Properties predicted by machine learning for possibly hypothetical materials (not first-principles results)

1. CrScMgO4 in Imma, no. 74, absolute temperature 300 K: ML-r2SCAN+U lattice thermal conductivity without isotope scattering 34 W/(m K)
2. Mg3Al2O6 in P21, at 300 K: ML-r2SCAN+U lattice thermal conductivity without isotope scattering 11.6 W/(m K)